BiSr2B3 in Fmmm by ML-r2SCAN -> G 42.5 GPa
Ru dissolved in Ni at 800 K by ML-r2SCAN -> ΔG_seg (bulk → GB) -0.23 eV
a-La0.44Si0.41Mg0.08Ti0.07O1.7 by ML-r2SCAN+rVV10 (remark: a learned potential made the glass) -> E_form -3.41 eV per atom
GdB6 deposited on Si(110) by ML-r2SCAN with HSE06 band edges (remark: this method failed a lab check; 4f levels left out) -> n-type Schottky barrier 0.41 eV
Pt3Ru2Nb4Y3 in Pmc21 by ML-r2SCAN -> plasma energy ħω_p 2.38 eV
Ge3O5 in P-1 by ML-r2SCAN+U -> electron effective mass m* 0.88 m_0
Mg8In3Co3Si7Ni in P1 by ML-PBEsol -> formation enthalpy -0.25 eV per atom
Ag2Pt2O7 in Fd-3m by ML-r2SCAN -> formation enthalpy -0.40 eV per atom
Ca2AlP in Pnma, (013) surface by ML-r2SCAN -> work function 2.95 eV
AlNd4Se3 in I4/mmm by ML-r2SCAN+rVV10 -> G 41.7 GPa
AlBa2 in I4/mmm by ML-r2SCAN -> plasma energy ħω_p 2.96 eV
PbMgLa in Pnma by ML-r2SCAN -> bulk modulus B0 48.5 GPa
InSi2SnS6 in C2/c by ML-r2SCAN -> plasma energy ħω_p 1.44 eV
Cu6Nd2Ba4O13 in Pmmm by ML-r2SCAN -> formation enthalpy -2.04 eV per atom
ScAlN2(110) [wurtzite (10-10)]/TaB2(10-12) stack by ML-r2SCAN+rVV10 (remark: this method failed a lab check) -> work of interfacial separation 2.98 J m-2
Li4CrNbO6 in C2 by ML-r2SCAN+U -> hole effective mass 12.5 m_0
Sn8Ba2Sb in P-1, antimony–tin anti-site defect pair, charge: 0 by ML-r2SCAN -> formation energy of a close antisite pair -0.11 eV
amorphous Sb28Ge13Se59 by ML-r2SCAN+D3 (remark: a learned potential made the glass) -> E_form -0.17 eV per atom
Pd2Sn3Ni21ZnY7 in Pmma by ML-r2SCAN -> plasma energy ħω_p 2.20 eV
amorphous K90Ta8Si2 oxide by ML-r2SCAN+rVV10 (remark: a learned potential made the glass) -> density (d) 3.50 g cm⁻³
HfAgTe4Au3 in I-42m, Vac_Ag defect, in the growth limit that most favours this defect by ML-r2SCAN+rVV10 with HSE06 band edges (remark: further charges may be stable) -> defect formation energy at mid-gap -0.12 eV
bilayer FeGa2Se4 by ML-r2SCAN+rVV10 (remark: this method failed a lab check) -> interlayer separation energy 0.261 J m-2
a-Ge0.56Se0.44 by ML-r2SCAN with HSE06's shift (remark: a learned potential made the glass; this method failed a lab check) -> estimated Tauc optical gap 0.64 eV
TiAl(101)/Si3N4(10−10) (β-silicon nitride structure) by ML-r2SCAN+rVV10 (remark: this method failed a lab check) -> work of separation (WoS) 3.08 J m-2